# Properties predicted by machine learning for materials that may not exist (not calculations)

- Zr3Au4Sn4 [P-43m]: ML-DFT-r2SCAN average LO phonon energy 21.0 meV
- β-cadmium uranate: ML-DFT-r2SCAN electron Fröhlich parameter α_e 7.0
- monoclinic V2In2Cu2Ag2O11 [#4]: ML-r2SCAN+rVV10 largest site-resolved magnetic moment 0.63 μ_B
- trigonal Ba3LaRu2O9 [#164]: ML-r2SCAN+U DOS effective mass m_d* of the conduction band 4.4 m₀